Estimated by a model fitted to DFT

A K_Hf-Sc_Hf pair in baddeleyite-type HfO₂ was studied in ML-estimated HSE06 hybrid DFT (remark: shallow levels aren't counted), where its transition level below conduction band (0/-1) equals 4.52 eV.